These calculated values have been blurred a little, so none is exact

Q: What does approximate DFT-HSE06 give for N on O's site next to Si on Hf's site in HfZrO4 in Pc (an ordered alloy) (remark: N_O–Si_Hf(+5) has rearranged away from the named sites; N_O–Si_Hf(+5) may not be converged; N_O–Si_Hf(+4) has rearranged away from the named sites)?
A: The (5+/4+) level relative to the valence band maximum is 1.46 eV.

Q: What does approximate DFT-HSE06 give for an O–H defect pair ($\mathrm{O_{i}}$–$\mathrm{H_{i}}$) in diamond cubic silicon in Fd$\bar{3}$m?
A: The (+/−) level relative to the valence band maximum is 0.29 eV.